Machine-learning estimates, not calculations

compound; symmetry; system; theory; result
wurtzite AlN; P63mc; Na_i interstitial paired with a Na atom at an interstitial site; estimated HSE06; fixed-charge binding energy for Na_i(-1) + Na_i(+1) → Na_i–Na_i(0) 1.32 eV
CuAu-I ordered InGaAs2; P-4m2; 1NN complex of a single Fe atom replacing In with an empty Ga lattice site, an ordered alloy; ML-HSE06; binding energy (positive if they attract) (between neutral defects) 0.29 eV